Estimated by a model fitted to DFT

Ccce AuSn4(010) on Fm-3m Ni(100)
functional: ML-predicted r2SCAN+rVV10
work of separation: 2.91 J/m²

I-42d MgGeAs2(110) on I-42d MgSiAs2(110)
functional: ML-predicted r2SCAN+rVV10
work of separation: 1.51 J/m²

Pm-3n V3Ge(110) on an I-42d CuInSe2(110) substrate
functional: ML-predicted r2SCAN+rVV10
remark: this method failed a lab check: work of separation
work of separation: 2.84 J/m²

P6/mmm LaCu2(10-11) on a Pm-3m LaB6(111) substrate
functional: ML-predicted r2SCAN+rVV10
work of separation: 1.97 J/m²

Fm-3m ThGe(100) on an I41/amd HfSiO4(110) substrate
functional: ML-predicted r2SCAN+rVV10
remark: this method failed a lab check: work of separation
work of separation: 0.86 J/m²

Pm-3m SmRh(110) on a Pm-3m Fe4N(100) substrate
functional: ML-predicted r2SCAN+rVV10
work of separation: 3.33 J/m²

Pnma TiB(101) on a Pm-3m LaB6(111) substrate
functional: ML-predicted r2SCAN+rVV10
work of separation: 2.94 J/m²

C2/m Ti8Se3(20-1) on an Immm V3B4(001) substrate
functional: ML-predicted r2SCAN+rVV10
work of separation: 4.97 J/m²

Im-3 IrP3(100) on P4/nmm LiOH(001)
functional: ML-predicted r2SCAN+rVV10
work of separation: 0.18 J/m²

Pm-3m HfRu(110) on a Cc Ga2Se3(010) substrate
functional: ML-predicted r2SCAN+rVV10
remark: this method failed a lab check: work of separation
work of separation: 2.1 J/m²

Pnma NiGe(011) on a Fm-3m Pt(100) substrate
functional: ML-predicted r2SCAN+rVV10
work of separation: 3.62 J/m²

Fd-3m LaMg2(111) on I4/mcm Hf2Si(211)
functional: ML-predicted r2SCAN+rVV10
work of separation: 2.32 J/m²

Pnma NiSi(001) on a Fm-3m NdSb(100) substrate
functional: ML-predicted r2SCAN+rVV10
work of separation: 1.67 J/m²

Cmcm Zr3AlN(001) on a P-3m1 Hf2N2S(0001) substrate
functional: ML-predicted r2SCAN+rVV10
remark: this method failed a lab check: work of separation
work of separation: 2.55 J/m²

Fm-3m NdTe(100) on P6/mmm SrPd5(10-10)
functional: ML-predicted r2SCAN+rVV10
work of separation: 2.61 J/m²

Pm-3m ThTe(111) on a Pnma SnSe(100) substrate
functional: ML-predicted r2SCAN+rVV10
remark: this method failed a lab check: work of separation
work of separation: 1.62 J/m²